PdSn4 contact to Ge(100) by ML-r²SCAN with HSE06 band edges (remark: this method failed a lab check) → electron barrier 0.64 eV
PbAgSO3F3 (space group P-1, no. 2), 300 K by ML-r2SCAN → isotopically pure lattice thermal conductivity 0.61 W/(m K)